Machine-learning estimates, not calculations

At the ML-predicted r²SCAN+rVV10 level, Pm-3m HoTl(111) on I4/mcm V5Si3(101) shows an ideal work of separation (W_sep) of 3.07 J/m^2.
At the ML-predicted r²SCAN+rVV10 level, Pm-3m Cu3Au(110) on P63/mmc WB2(0001) shows an ideal work of separation (W_sep) of 4.04 J/m^2.
At the ML-predicted r²SCAN+rVV10 level, Fm-3m Co2MnGa(111) on P-3m1 Nd2O2S(0001) (remark: this method failed a lab check: work of separation) shows an ideal work of separation (W_sep) of 2.26 J/m^2.
According to ML-predicted r²SCAN+rVV10, a film of Pnma Pt2Ge3(100) on P3121 BeF2(10-11) (remark: this method failed a lab check: work of separation) has an ideal work of separation (W_sep) of 0.62 J/m^2.
According to ML-predicted r²SCAN+rVV10, P-6m2 TaN(10-10) on Pnma Sb2S3(100) (remark: this method failed a lab check: work of separation) has an ideal work of separation (W_sep) of 0.42 J/m^2.
According to ML-predicted r²SCAN+rVV10, a film of I4/mcm Nb5Si3(100) on Cmcm BaPd(010) has an ideal work of separation (W_sep) of 1.72 J/m^2.
At the ML-predicted r²SCAN+rVV10 level, a film of Pm-3m TmAu(110) on Pnma YF3(010) (remark: this method failed a lab check: work of separation) shows an ideal work of separation (W_sep) of 0.88 J/m^2.
According to ML-predicted r²SCAN+rVV10, a film of P63/mmc Os(10-11) on P63/mmc Ru(0001) has an ideal work of separation (W_sep) of 6.25 J/m^2.
At the ML-predicted r²SCAN+rVV10 level, VB(101) covered by Ti(0001) (remark: this method has passed no lab check, and failed one on pairs that react) shows a separation work of 4.92 J/m^2.
According to ML-predicted r²SCAN+rVV10, Pm-3m PaIr3(110) on R-3c AlF3(10-14) (remark: this method failed a lab check: work of separation) has an ideal work of separation (W_sep) of 1.25 J/m^2.
At the ML-predicted r²SCAN+rVV10 level, P63/mmc BN(0001) on Pm-3m BaSnO3(110) shows an ideal work of separation (W_sep) of 0.72 J/m^2.
At the ML-predicted r²SCAN+rVV10 level, I4/mmm ZrAl3(001) on Fm-3m Li2Te(111) (remark: this method failed a lab check: work of separation) shows an ideal work of separation (W_sep) of 0.69 J/m^2.